Estimates, from a fitted model

# ML-estimated band gap [eV]; ML-estimated formation enthalpy [eV/at.]
GaSb0.4P0.6 is 1.5, -0.38
Cr0.1Mn0.9S is 2.4, -0.99
Ga3SiAg3S8 is 2.9, -0.70
Eu3.5Ba1.5Sn3S12 is 1.7, -1.55
BaB0.94Bi0.06AsO5 is 4.9, -2.50
Cs0.95Rb0.05Tl0.84Cl3 is 2.5, -1.53
Y4Ti(TeO)4 is 0.22, -2.64
As1.99Al0.01O3 is 3.9, -1.36
AgCdP is 0.51, -0.11
Yb3Sn2S7 is 1.4, -1.48
DyAl3(YSe3)4 is 2.0, -1.74
ordered MnSn0.5Si0.5As2 is 0.76, -0.21
Li2La2Sb2S9 is 2.0, -1.27
Rb2MnGe3Se8 is 2.0, -0.72
Ga1.58Fe0.42O3 is 2.9, -2.11
Ho2Se3 (holmium(III) selenide) is 2.0, -2.10
ordered TlAl0.5Ga0.5Te2 is 1.1, -0.48
Y2CuO3F2 is 2.6, -3.35
Ba0.98Ca0.02ZrO3 is 4.9, -3.70
GaP0.97V0.03O4 is 6.2, -2.46
P2Tm is 0.69, -1.14
KAg3TiSe4 (P-43m) is 1.7, -0.72
H6PtI5.88Br0.12O20 is 2.3, -0.53
SnCl1.4Br0.6 is 3.6, -1.06